Approximate values from a learned model for real and hypothetical materials (not first-principles results).

Within ML-r2SCAN+rVV10, amorphous Ga40Ge42Te18 (remark: a learned potential made the glass) is found to have a formation energy relative to the pure elements of 0.00 eV/atom.